Properties predicted by machine learning for real and hypothetical materials (not first-principles results):

cubic BeMg<sub>7</sub>Te<sub>8</sub> (#216), (100) surface plane; ML-r2SCAN meta-GGA; surface energy γ 0.5 J/m²
SrZnF4 (I41/a), Li on Sr's site, in the growth that favours it most; ML-r2SCAN with HSE06 band edges (remark: further charges may be stable); midgap formation energy -0.5 eV
W<sub>3</sub>Ta electrode on a-SiO<sub>2</sub>; ML-r2SCAN meta-GGA (remark: a learned potential made the glass); unrelaxed work of separation 2.1 J/m²
tetragonal tin (#141), isolated Sc impurity; ML-r2SCAN meta-GGA; solution energy relative to the elemental solute -0.6 eV
hexagonal Ir<sub>9</sub>Y<sub>2</sub>B<sub>6</sub> (#191); ML-r2SCAN meta-GGA; E<sub>f</sub> -0.7 eV atom⁻¹
monoclinic ScAl<sub>3</sub>N<sub>4</sub>(010) [wurtzite (11-20)] covered by hexagonal Ti<sub>2</sub>GaC(0001); ML-r2SCAN+rVV10 (remark: this method failed a lab check); interface separation energy 3.0 J/m²
non-crystalline Si<sub>0.68</sub>Na<sub>0.17</sub>B<sub>0.15</sub>O<sub>1.67</sub>; ML-r2SCAN+rVV10 (remark: a learned potential made the glass); density 2.2 g/cm^3
amorphous Si45Hf23Y23Ti9 oxide; ML-r2SCAN+rVV10 (remark: a learned potential made the glass); density 4.8 g/cm^3
Al0.375In0.625As/In0.5625Ga0.4375P on GaAs(001); ML-HSE06 + spin-orbit coupling (remark: this method failed a lab check); conduction-band offset (second layer minus the first layer) 0.2 eV
CaZn2Te3 (Cc); ML-r2SCAN+rVV10; direction-averaged phonon thermal conductivity of the isotopically pure crystal at room temperature from the Boltzmann transport equation with r2SCAN 1.1 W/(m K)
Ba2Zr3Te2Pd2Se6 (P21/m); ML-r2SCAN+rVV10; plasma frequency ω<sub>p</sub> 0.5 eV
hydrogen in platinum at 500 K; ML-r2SCAN meta-GGA; grain-boundary segregation free energy ΔG<sub>seg</sub> -0.2 eV